# Predictions of a model fitted to DFT for known or invented materials (not first-principles results)

amorphous La84Zr16 oxide; ML-DFT-r2SCAN (remark: a learned potential made the glass); static dielectric constant 26.6
R-3m Pt3Te4(0001)/P42/n Ag4SiO4(110) Schottky contact; ML-r2SCAN+rVV10 with HSE06 band edges (remark: this method failed a lab check); electron barrier 1.10 eV
cubic Zr3ScN3 (Pm-3m); ML-DFT-r2SCAN; bulk modulus 209 GPa
monoclinic Bi4CuAs (C2/m); ML-r2SCAN+rVV10; shear modulus 14.5 GPa
monoclinic Ca3Na5H4SCl7 (P21/m); ML-DFT-r2SCAN; hole mass 6.5 m_e
non-crystalline Sb23Ca15In53Se9; ML-r2SCAN+rVV10 (remark: a learned potential made the glass); formation energy -0.29 eV/atom
trigonal Cu15LiP16N32 (P-3); ML-DFT-r2SCAN; electronic permittivity by r2SCAN 5.87
Pmn21 Cu2CdSiSe4(010) with an I41/a SrAu2O4(100) overlayer; ML-r2SCAN+rVV10 with HSE06 band edges; valence offset (film less substrate) -1.21 eV
P-6m2 LiPd(10-11)/Pnma GeS(100) Schottky contact; ML-r2SCAN+rVV10 with HSE06 band edges (remark: this method failed a lab check); electron barrier 0.59 eV
Bi2P4O13 (C2/c), F on O's site, in the growth that favours it most; ML-r2SCAN with HSE06 band edges (remark: further charges may be stable); formation energy with Fermi level in mid gap 0.38 eV
Pm-3m TbMg(100) on I4/mmm BaO2(001); ML-r2SCAN+rVV10 with HSE06 band edges (remark: this method failed a lab check; 4f levels left out); electron barrier 0.92 eV
CH7CuN9 (C2/c); ML-r2SCAN+rVV10; mean electron mass 22.0 electron masses
triclinic C20H20N4O6S2 (P-1); ML-DFT-HSE06; electronic permittivity 2.93
orthorhombic RuPuB2 (110) surface (Pnma); an ML model of the study of adsorption in HSE06 (starting from r2SCAN+rVV10's structures); adsorption energy of CO by HSE06 -2.25 eV
Lu3Nb4Al4As2Rh3 (C2); ML-DFT-r2SCAN; predicted band gap 0.06 eV
Hf(0001) on Ti-ended Ti2AlN(0001) (211 MAX structure); ML-r2SCAN+rVV10 (remark: this method failed a lab check); work of separation 4.40 J/m²
Mg8Sc32AgBi7Se32 (P3m1), (11-20) surface; ML-r2SCAN+rVV10; work function 3.55 eV
monoclinic BiLi3O4 (P2/c); ML-DFT-HSE06; predicted band gap 3.04 eV
monoclinic Zr2MnNa2S6 (C2/m); ML-r2SCAN+rVV10; mean electron mass 1.00 electron masses
Pnma Ru2Si(100)/Pnma Ca2Ge(001) Schottky contact; ML-r2SCAN+rVV10 with HSE06 band edges (remark: this method failed a lab check); electron barrier 0.63 eV
TaSb(PO4)2 (P21/m), (010) surface; ML-r2SCAN+U; surface energy 0.33 J/m²
cubic GaPd12La4 (Im-3m); ML-DFT-r2SCAN; bulk modulus 118 GPa
R-3m PtTe(0001)/Fm-3m CaO(100) Schottky contact; ML-r2SCAN+rVV10 with HSE06 band edges (remark: this method failed a lab check); electron barrier 4.19 eV
rhombohedral V3Si2WC2 (R-3m); ML-DFT-r2SCAN; predicted band gap 0.00 eV
monoclinic AlKO2 (C2/m); ML-DFT-r2SCAN; bulk modulus 67 GPa
Cu3TaSe3Co (C2/m); ML-DFT-HSE06; predicted band gap 0.37 eV
trigonal LaYCo2TeMoO12 (P-31c), calculated at 300 K; ML-r2SCAN+U; isotopically pure lattice thermal conductivity 5.0 W/(m K)
monoclinic Al2AuPd8 (C2/m); ML-DFT-r2SCAN; energy of formation -0.49 eV per atom
monoclinic Y2MnTe4 (C2/m), calculated at 300 K; ML-r2SCAN+rVV10; isotopically pure lattice thermal conductivity 1.80 W/(m K)
rhombohedral CoFe3Ta2 (01-12) surface (R-3m); ML-DFT-r2SCAN; surface energy 2.93 J/m²
Pnma Ca2GeO4(100) grown on Fm-3m SrTe(100); ML-r2SCAN+rVV10 (remark: this method failed a lab check); work of separation 0.72 J/m²
monoclinic In2Ca2O5 (C2/m), In on the Ca site; ML-DFT-HSE06 (remark: further charges may be stable); transition level above valence band (+1/0) 3.38 eV